H-doped Rh at 650 K by ML-r2SCAN meta-GGA → Gibbs free energy of grain boundary segregation -0.38 eV
O-doped Cu at 700 K by ML-r2SCAN meta-GGA → Gibbs free energy of grain boundary segregation -0.82 eV
Sb-doped Au at 900 K by ML-r2SCAN meta-GGA → Gibbs free energy of grain boundary segregation -0.33 eV
P-doped Pd at 600 K by ML-r2SCAN meta-GGA → Gibbs free energy of grain boundary segregation -1.29 eV